Properties predicted by machine learning for known or invented materials (not first-principles results):

According to an ML model of a dielectric-dependent hybrid+SOC, a LaSc$_{0.5}$Lu$_{0.5}$O$_3$/KTa$_{0.5}$Sb$_{0.5}$O$_3$ heterostructure, coherently strained to (001)-oriented Ba$_{0.5}$Sr$_{0.5}$Hf$_{0.75}$Ti$_{0.25}$O$_3$ (remark: this method failed a lab check) has an electron barrier from the first layer into the second of -2.25 eV. According to ML-DFT (r2SCAN), rhodium containing dissolved indium at 750 kelvin has a free energy of segregation to grain boundaries of -0.52 eV. According to ML-r2SCAN with HSE06 band edges, Ce on Ca's site in Ca2V2O7 (space group C2/m) (remark: further charges may be stable) has a transition level above valence band (+1/0) of 4.16 eV. According to ML-r2SCAN+rVV10 with HSE06 band edges, Os(0001) on LiF(001) (rock salt structure) has an electron barrier of 6.63 eV. At the ML-DFT (r2SCAN) level, the (100) face of O$_5$Pb$_2$Sb$_2$ (space group #11) shows a surface energy of 0.13 J/m². According to ML-DFT (r2SCAN), the (10$\bar{1}$0) face of CoSc$_3$Ti$_4$ (space group #166) has a work function of 3.28 eV. According to ML-r2SCAN+rVV10, GaRbS$_2$ (space group #140) (remark: without LO-TO splitting) has a top optical phonon of 382 cm⁻¹. According to ML-r2SCAN+U, CsLuMnWO6 (space group Ccce) has a bulk modulus of 57 GPa.